These calculated values have been blurred a little, so none is exact

formula, system, theory, remark, defect-pair binding energy for Al_Hf(0) + Lu_Hf(0) → Al_Hf–Lu_Hf(0) [eV]
monoclinic HfO2, complex of substitutional aluminum on the hafnium sublattice and lutetium in place of one hafnium atom, approximate HSE06, the host may rearrange around Al_Hf–Lu_Hf(0), 1.31